Learned estimates of DFT results for possibly hypothetical materials (not calculations)

Formula; Symmetry; Theory; Result
Ba3Al2S5O17; #8; ML-r2SCANh; ion-clamped dielectric constant 2.66
Cs3BaMg2I9; #221; ML-HSE06; ion-clamped dielectric constant 3.60
MnFeNbO6; #102; ML-r2SCAN+U and HSE06; ion-clamped dielectric constant 6.64
Hf3Te8Pd6O30; #14; ML-r2SCANh; ion-clamped dielectric constant 4.64
Ga3SiGeN3; #6; ML-r2SCAN; ion-clamped dielectric constant 7.89
Ca2TaPO6; I4/m; ML-HSE06; ion-clamped dielectric constant 4.23
KGdBeF6; #2; ML-HSE06; ion-clamped dielectric constant 2.05
Li2YSbSe4; #166; ML-r2SCAN; ion-clamped dielectric constant (r²SCAN) 8.7
MnGeOTe; #11; ML-r2SCAN; ion-clamped dielectric constant (r²SCAN) 10.3
NaMg3ZnCd3F24; #2; ML-HSE06; ion-clamped dielectric constant 2.52
Ca2BeAs2; #59; ML-r2SCAN; ion-clamped dielectric constant (r²SCAN) 8.6
K2CaO2; #44; ML-r2SCAN; ion-clamped dielectric constant 2.84
SrPrEuNbO6; #2; ML-r2SCAN; ion-clamped dielectric constant 5.92
SrPd2S3; #11; ML-r2SCAN; ion-clamped dielectric constant (r²SCAN) 9.6
In4Se3S3; #11; ML-r2SCAN and r2SCAN+rVV10; ion-clamped dielectric constant 7.57
KMgTlCuCl5; #1; ML-r2SCAN; ion-clamped dielectric constant (r²SCAN) 3.23
Li3Mg2SbO6; #12; ML-r2SCAN; ion-clamped dielectric constant (r²SCAN) 3.11
LaAuO2; #166; ML-r2SCAN; ion-clamped dielectric constant (r²SCAN) 4.84
Ba2IrV2O8(OH); P21/m; ML-HSE06; ion-clamped dielectric constant 4.08
AgIn2AsS2; #119; ML-HSEsol; ion-clamped dielectric constant 7.65
Y2Se2S; Immm; ML-r2SCAN; ion-clamped dielectric constant 6.21
Cr2Mn2O7; #12; ML-HSE06; ion-clamped dielectric constant 6.20
MnPdO4; #18; ML-r2SCAN+U and HSE06; ion-clamped dielectric constant 11.2
Sr2MgSbAs; #36; ML-r2SCAN and r2SCAN+rVV10; ion-clamped dielectric constant 7.91
W2Si2AsP5; #186; ML-r2SCAN and r2SCAN+rVV10; ion-clamped dielectric constant 12.5
BaGa10O16; #160; ML-r2SCAN; ion-clamped dielectric constant (r²SCAN) 3.78
Bi4TeSeS4; #166; ML-r2SCAN; ion-clamped dielectric constant (r²SCAN) 14.8
KAg2TaSe4; #40; ML-r2SCAN and r2SCAN+rVV10; ion-clamped dielectric constant 5.17
GaSiF5; #71; ML-HSE06; ion-clamped dielectric constant 2.23
Ca3SiO4I2; #2; ML-HSE06; ion-clamped dielectric constant 3.32
Ag3AsS4; I-42m; ML-HSE06; ion-clamped dielectric constant 6.62
Er4Si2PoTeO8; #64; ML-HSE06; ion-clamped dielectric constant 5.25